Estimates from a network trained on simulations for known or invented materials:

Crystal, Symmetry, Case, Functional, Remark, Result
K2ZnH2O, Cmcm, "(010) surface, from the bulk band edges", ML-r2SCAN, -, ionization potential 3.38 eV
TiCu₃LiSe₄, "P4̄3m, #215", -, ML-r2SCAN+rVV10, -, mean lattice thermal conductivity with one isotope of each element at 300 K by the Boltzmann equation in r2SCAN 4.5 W/(m K)
InTiNb₂B, "Fmmm, #69", -, ML-r2SCAN, -, predicted band gap 0.00 eV
film of GeSe (001) on Nb₅Te₄ (100), -, -, ML-r2SCAN+rVV10, this method failed a lab check, work of separation 0.35 J/m²
bunsenite (nickel oxide), -, "(110) facet, from the bulk band edges", ML-r2SCAN, -, ionization potential 5.64 eV
AlGaSb₂ (001) covered by Yb₃Si₅, -, -, ML-r2SCAN, -, interface energy 0.43 J/m²
BeHfYBa₂Sb₆, "Pmm2, #25", -, ML-r2SCAN+rVV10, -, predicted band gap 0.00 eV
"Al₀.₁₈₇₅In₀.₈₁₂₅As–In₀.₆₈₇₅Ga₀.₃₁₂₅As₀.₈₁₂₅P₀.₁₈₇₅ heterointerface, strained to InP (001)", -, -, ML-HSE06 + SOC, this method failed a lab check, hole barrier from the first layer into the second 0.03 eV
c-BN (110) covered by ZrSi, -, -, ML-r2SCAN with HSE06 band edges, this method failed a lab check, electron barrier 3.08 eV
α-terbium metaborate, -, -, ML-r2SCAN, -, hole mass 2.29 m_e
ordered Ba₁.₅Sr₀.₅SnSbN, "I4/mmm, #139", -, ML-r2SCAN, -, plasma frequency 2.30 eV
MoBiO₄(010), "Cmcm, #63", -, ML-r2SCAN+rVV10, -, work function 4.58 eV
GdNbO₄ (gadolinium niobate), "I4₁/amd, #141", -, "ML-r2SCAN, quasi-harmonic to first order", -, mean linear thermal expansion at 300 K by r2SCAN 3.2 10⁻⁶/K
ZnO (0001) covered by Ti₃Sb, -, -, ML-r2SCAN with HSE06 band edges, this method failed a lab check, electron barrier -0.68 eV
Zr (0001)/ML GaS junction, -, -, ML-r2SCAN+rVV10 with HSE06 band edges, this method failed a lab check, electron barrier 1.69 eV
PaRbCs₂Se₄, "P2/m, #10", -, ML-r2SCAN and r2SCAN+rVV10, -, electronic permittivity 4.71
Hf₃Y₄O₁₂, "P1̄, #2", absolute temperature 300 K, ML-r2SCAN, -, isotopically pure lattice thermal conductivity 6.3 W/(m K)
Na₂MnP₂O₇ (sodium manganese pyrophosphate), "P1̄, #2", "(100) facet, from the bulk band edges", ML-HSE06, -, ionization potential 5.52 eV
"InP₀.₈₁₂₅As₀.₁₈₇₅–InP heterointerface, strained to In₀.₂₅Ga₀.₇₅As (001)", -, -, ML-HSE06 + SOC, this method failed a lab check, hole barrier from the first layer into the second 0.15 eV
BeMgCs₂As₂, "Ibam, #72", -, ML-r2SCAN, -, predicted band gap 1.57 eV
CdIn₂O₄ (cadmium indate), "C2/c, #15", absolute temperature 300 K, ML-r2SCAN, -, isotopically pure lattice thermal conductivity 8.9 W/(m K)
SiGe (110) covered by CuTe, -, -, ML-r2SCAN with HSE06 band edges, this method failed a lab check, electron barrier 0.65 eV
TiO₂ (titanium dioxide), "Pbca, #61", Al_Ti center, ML-HSE06, further charges may be stable, transition level above valence band (0/-1) 0.69 eV
CaLaPt4, F-43m, (110) surface, ML-RPBE, -, adsorption energy of N by RPBE 0.09 eV
Er₂BaS₄(100), "Pnma, #62", from the bulk band edges, ML-HSE06, 4f levels left out, ionization potential 4.80 eV
a-AlGaO₃/Si interface, -, -, ML-r2SCAN with hybrid band edges, a learned potential made the glass; this method failed a lab check, electron barrier 0.25 eV
"SrZrO₃–BaSnO₃ heterointerface, strained to LaIn₀.₂₅Y₀.₇₅O₃ (001)", -, -, an ML model of a dielectric-dependent hybrid + SOC, this method failed a lab check, hole barrier from the first layer into the second -0.07 eV
Cd₂GeSe₄, "I4̄, #82", -, ML-r2SCAN+rVV10, -, bulk modulus 37.8 GPa
"Hg₀.₅Zn₀.₃₁₂₅Mg₀.₁₈₇₅Te–Zn₀.₀₆₂₅Cd₀.₈₁₂₅Mg₀.₁₂₅Te heterointerface, strained to CdTe (001)", -, -, ML-HSE06 + SOC, this method failed a lab check, electron barrier from the first layer into the second 0.47 eV
HfCu₂Te₂Se, "C2/m, #12", N_Te center, ML-HSE06, further charges may be stable, transition level above valence band (0/-1) 0.02 eV
MgO (100)/LuNbO₄ (010), -, -, ML-r2SCAN+rVV10 with HSE06 band edges, -, valence offset (film less substrate) 1.48 eV
"a-HfO₂/crystalline Hf₃TiN₄ interface, with 7 interfacial O atoms per nm²", -, -, ML-r2SCAN, a learned potential made the glass; this method failed a lab check, effective work function 4.50 eV